Output of a DFT surrogate for known or invented materials.

formula	symmetry	method	interband part of Im ε(ω) at a photon energy of 1.25 eV
CuMo₂	C2/m	ML-DFT (r2SCAN)	43.2
NbVCS	P63mc	ML-DFT (r2SCAN)	35.2
Sr₂MgPt₂In₃	Cm	ML-DFT (r2SCAN)	23.4
CrCoRh	Cmcm	ML-DFT (r2SCAN)	49.9
TmHf₁₅Rh₉Se	Pm-3m	ML-DFT (r2SCAN)	29.7
SmTa9Co5Ge2C3	Pc	ML-DFT (r2SCAN)	33.4
Mg2Pd9Ag	P4/mmm	ML-DFT (r2SCAN)	24.1
PtCu₇Zn₄	Pm	ML-DFT (r2SCAN)	22.3
MoTaGa2	P-4m2	ML-DFT (r2SCAN)	27.2
Y₂BeZn₅Co₂Pt₂	P4/mmm	ML-DFT (r2SCAN)	33.6
La₄Y₈Zr₃AlGa₂	Pmmn	ML-DFT (r2SCAN)	35.4
PtCuZn4	P4/mmm	ML-DFT (r2SCAN)	20.8
ScZn6Sn6	P6/mmm	ML-DFT (r2SCAN)	58.1
AlIn₆Sn₂	C2/m	ML-DFT (r2SCAN)	60
BaZn₄Au₈	I4/mmm	ML-DFT (r2SCAN)	37.6
MgMn6Ge6	P6/mmm	ML-DFT (r2SCAN)	28.6
LaRh₆Zn₄	P-6m2	ML-DFT (r2SCAN)	38.1
TaCr11Si24	F222	ML-DFT (r2SCAN)	10.6
Ba₂AlGaSb₄Pd₈	Amm2	ML-DFT (r2SCAN)	23.7
AlPd₄	C2/m	ML-DFT (r2SCAN)	32.4
Mg6Pt5	Immm	ML-DFT (r2SCAN)	28.6
ScNi4Zn	F-43m	ML-DFT (r2SCAN)	45.1
Ti₂Ta₅Ru	Pbam	ML-DFT (r2SCAN)	29.5
AlCoCu₂Ni₁₀	Fm-3m	ML-DFT (r2SCAN)	35.0